# A fitted model's guesses for known or invented materials (not first-principles results)

When the (01-15) MnSn4BiSb4 surface [R3m] is calculated with ML-r2SCAN+rVV10, the surface energy γ is 0.57 J/m².
When the (1 1 0) Na2AsH surface [I4mm] is calculated with ML-r2SCAN meta-GGA, the IP is 3.21 eV.
When the (1 3 0) CaLa2SnO6 surface [P2_1/c] is calculated with ML-r2SCAN+rVV10, the surface energy γ is 1.34 J/m².
We ran ML-r2SCAN meta-GGA on Nd4Si3S12 [R3c] and found that its ε∞ is 6.32.
When the (100) surface of Y3GaSe2 [C2/m] is calculated with ML-r2SCAN meta-GGA, the work function φ is 3.52 eV.
When Mn2As2O5 [P-1] is calculated with ML-r2SCAN+U, the effective hole mass is 5.9 mₑ.
When the (1 1 -2) facet of neodymium orthoborate (NdBO3) [P2_1/m] (from the bulk band edges) is calculated with ML-HSE06 hybrid DFT (remark: 4f levels left out), the IP is 7.12 eV.
When La3AlSn3 [Cmcm] is calculated with ML-r2SCAN meta-GGA, the plasma frequency is 2.16 eV.